rhombohedral GaNbTe8V3 [R3m, rhombohedral]
functional: ML-r2SCAN
formation energy from the elements: -0.52 eV per atom

amorphous Mo59B35Cu6 alloy
functional: ML-r2SCAN
remark: a learned potential made the glass
formation energy relative to the pure elements: -0.03 eV per atom

hexagonal ZnO (0001)A covered by tetragonal Ti5Si4 (100)
functional: ML-r²SCAN+rVV10 with HSE06 band edges
remark: this method failed a lab check
n-SBH: -0.01 eV

a-Ta0.92Al0.08O2.01N0.27
functional: ML-r²SCAN+rVV10
remark: a learned potential made the glass
formation energy relative to the pure elements: -2.83 eV per atom

stack of two KC3H3O3 monolayers
functional: ML-r²SCAN+rVV10
remark: this method failed a lab check
interlayer separation energy: 0.223 J/m^2

tetragonal InNb4Zr2 [P4/nmm, tetragonal]
functional: ML-r2SCAN
bulk resistivity at room temperature: 68 μΩ cm

amorphous As36Sb14Ge22Te28
functional: ML-r²SCAN+rVV10
remark: a learned potential made the glass
ρ: 5.40 g/cm³

monoclinic Se2Sn(20-1) slab [C2/m, monoclinic]
functional: ML-r2SCAN
ionisation energy: 5.99 eV